Estimates, from a fitted model

# ML-estimated thermal conductivity [W/(cm K)]; ML-estimated hardness H [GPa]; ML-estimated highest Raman-active frequency [cm⁻¹]; ML-estimated bulk modulus B [GPa]; ML-estimated volume per atom [Å³]
Cs3La2I6Cl3 0.00458 0.69 193 13.9 43
Ag$_5$In$_2$CsSe$_3$S$_3$ 0.00299 1.06 318 38.2 25
Ca2Ge0.08Si0.92 (Fm-3m) 0.0155 2.46 269 40.7 28
Lu2Hf2O7 0.0178 13.7 809 175 12.7
NbBiSi3O10 0.0231 8.1 1135 74 13.8
AlAsCl$_6$ 0.0094 0.78 482 7.6 29
cubic GaCe$_3$O$_3$ (I4$_1$32, No. 214) 0.0140 7.2 472 96 19.0
OsCaO$_3$ 0.0491 11.1 675 189 11.5
Sb2O2.95Li0.05 0.0201 2.93 725 30.5 16.7
FeP$_2$N$_2$ 0.168 14.3 824 158 10.9
rhombohedral MnW$_3$Na$_2$O$_{11}$ (R$\bar{3}$c, No. 167) 0.0231 4.46 937 94 12.3
PrAs$_2$ 0.0181 4.57 232 70 24
ZrO$_{0.3}$Se$_{1.7}$ 0.0320 2.68 404 42.7 23
O$_4$Pb$_2$Zr 0.0170 3.57 674 55 16.6
ZnSe$_{0.008}$O$_{0.992}$ 0.307 4.35 551 140 12.1
YRbF$_4$ 0.0252 1.56 431 48.5 16.7
Bi$_{1.79}$Sb$_{0.21}$Te$_{1.85}$Se$_{1.15}$ 0.0081 0.88 158 41.3 32
Zn$_{0.71}$Be$_{0.29}$Se 0.052 2.32 493 72 21
Li1.88In0.12 0.451 0.221 373 13.8 21
CuScSCl2 (Cmcm) 0.0167 2.10 371 42.0 21
ZnFPbLaO$_3$ 0.0140 4.09 637 82 15.3
tetragonal CdGeN$_2$ (I$\bar{4}$2d, No. 122) 0.218 10.7 799 164 13.0
Mg$_5$BaSb$_4$ 0.0223 1.65 255 36.2 29
Sm3NiAlS7 0.0120 4.75 464 69 21
Hg$_{0.27}$Cd$_{0.73}$Te 0.0128 0.61 154 39.9 33
GaLiSi$_3$O$_8$ 0.0302 8.4 1172 76 12.5
Zn$_3$Ge$_3$Sb$_7$As 0.0241 3.69 247 54 27
Rb$_2$PbH$_6$O$_6$ 0.0131 1.21 2556 32.7 11.8
Mg$_2$Ge$_{0.12}$Si$_{0.88}$ 0.0452 5.3 287 55 21
MgGeP$_2$ 0.215 8.0 404 71 22
Bi$_5$MnEu$_3$ 0.0392 1.24 149 40.2 31
Ca$_{2.88}$Fe$_{0.09}$Mn$_{0.0288}$Cd$_{0.0012}$Al$_2$Si$_3$O$_{12}$ 0.067 14.7 993 168 10.4